These calculated values have been blurred a little, so none is exact

approximate HSE06 hybrid DFT predicts that Zr-site Hf neighboring Zr-site La (Hf_Zr–La_Zr) in monoclinic zirconia (space group P2₁/c) has a binding energy of the complex (Hf_Zr× + La_Zr× -> (Hf_Zr–La_Zr)×, isolated defects minus complex) of -0.23 eV.
approximate HSE06 hybrid DFT predicts that Si-site P neighboring the Si vacancy (P_Si–V_Si) in 4H-silicon carbide (remark: P_Si–v_Si(+1) can rearrange into a lower defect; P_Si–v_Si can rearrange into a lower defect) has a (+1/0) donor level above the valence band of 0.74 eV.
approximate HSE06 hybrid DFT gives O-site F neighboring Hf-site Sr (F_O–Sr_Hf) in polar orthorhombic hafnium oxide (space group Pca2₁) a binding energy of the complex (F_O′ + Sr_Hf′′ -> (F_O–Sr_Hf)′′′, isolated defects minus complex) of 0.4 eV.
approximate HSE06 hybrid DFT gives Ge on Si's site next to interstitial Si in diamond cubic Si (space group Fd-3m) a (0/-1) acceptor level above the valence band of 1.14 eV.
approximate HSE06 hybrid DFT predicts that Hf on Al's site next to N on O's site in α-Al2O3 (space group R-3c) has a (-1/-2) double acceptor level above the valence band of 7.62 eV.
approximate HSE06 hybrid DFT predicts that an oxygen–zirconium divacancy (V_O–V_Zr) in ordered Hf₀.₅Zr₀.₅O₂ (space group Pc) (compositionally ordered alloy) (remark: the host may rearrange around v_O–v_Zr(+1); the host may rearrange around v_Zr(-1); v_Zr can rearrange into a lower defect) has a binding energy of the complex (V_O•• + V_Zr′ -> (V_O–V_Zr)•, isolated defects minus complex) of 1.34 eV.
approximate HSE06 hybrid DFT predicts that Ga-site Fe neighboring Ga-site Si (Fe_Ga–Si_Ga) in beta-gallium oxide (space group C2/m) has a binding energy of the complex (Fe_Ga• + Si_Ga• -> (Fe_Ga–Si_Ga)••, isolated defects minus complex) of -0.18 eV.
approximate HSE06 hybrid DFT gives F on N's site next to Li on Ga's site in wurtzite GaN (space group P63mc) a binding energy of the complex (Fermi level at the conduction band minimum, isolated defects minus complex) of 2.18 eV.
approximate HSE06 hybrid DFT gives O-site F neighboring Si-site Zr (F_O–Zr_Si) in α-quartz silica a binding energy of the complex (F_O• + Zr_Si× -> (F_O–Zr_Si)•, isolated defects minus complex) of 0.93 eV.